Within ML-DFT (r2SCAN), Bi5V2O12 (C2) is found to have an estimated Eg of 0.93 eV.
Within ML-r2SCAN+U, LiCrHP2O7 (P-1) is found to have an estimated Eg of 2.49 eV.
La2Ir4AgGe3 (P-4m2) was studied in ML-DFT (r2SCAN), where its estimated Eg equals 0.00 eV.
Within ML-r2SCAN+U, NaFeGa4O8 (Cm) is found to have an estimated Eg of 2.68 eV.
Ti3Cu4Mg2 (P-62m) was studied in ML-DFT (r2SCAN), where its estimated Eg equals 0.00 eV.
Ba2In18Re3Rh (P1) was studied in ML-DFT (r2SCAN), where its estimated Eg equals 0.00 eV.
Y5Si3Ge3Pd4 (Cmcm) was studied in ML-DFT (r2SCAN), where its estimated Eg equals 0.00 eV.
Ba2GeAs2 (P21/c) was studied in ML-r2SCAN+rVV10, where its estimated Eg equals 0.64 eV.